Neural-network predictions for real and hypothetical materials (not simulated directly).

formula	symmetry	method	electronic zero-frequency reflectivity R(0)
Rb2SrTa2O7	No. 9	ML-r2SCAN	0.107
sodium tetrafluoroaluminate (NaAlF4)	No. 63	ML-HSE06	0.0248
Cs6Zr2TiSe9	No. 60	ML-r²SCAN and r²SCAN+rVV10	0.120
LiMgGaF6	No. 163	ML-HSE06	0.0305
ZnGaSbTe	R3m	ML-r²SCAN and r²SCAN+rVV10	0.289
Ba3Mn2SiO9	No. 194	ML-r²SCAN+U and HSE06	0.139
Cs3Rb8SeCl15	No. 14	ML-HSE06	0.0522
Al3CrO6	No. 148	ML-HSE06	0.092
Fr2PdF6	No. 225	ML-r2SCAN	0.0458
BiDyO3	No. 2	ML-HSE06	0.131
FeGaSb2	No. 122	ML-r²SCAN and r²SCAN+rVV10	0.421
alpha-gallium germanium telluride	-	ML-r²SCAN and r²SCAN+rVV10	0.276